Surrogate-model predictions (not first-principles results)

Calculations on DyHg7 [I4/mmm, No. 139] with ML-r2SCAN meta-GGA yield a mean sound speed of 1.090 km/s.

With ML-r2SCAN+U, we obtain for FeLa2O4 [I41/amd, No. 141] a mean sound speed of 3.19 km/s.

With ML-r2SCAN meta-GGA, we obtain for CoGaAl2 [P63cm] a mean sound speed of 4.20 km/s.

With ML-r2SCAN meta-GGA, we obtain for TiNiSn4 [I4/mcm, No. 140] a mean sound speed of 2.44 km/s.

Calculations on CaCdNiAs2 [I-4m2] with ML-r2SCAN meta-GGA yield a mean sound speed of 1.98 km/s.

Calculations on MgZr4In [Cmmm, No. 65] with ML-r2SCAN meta-GGA yield a mean sound speed of 2.52 km/s.

Calculations on RbTl2InBr4 [P2/m, No. 10] with ML-r2SCAN+rVV10 yield a mean sound speed of 1.30 km/s.

With ML-r2SCAN meta-GGA, we obtain for InAu4Zn2 [I4/mmm, No. 139] a mean sound speed of 1.36 km/s.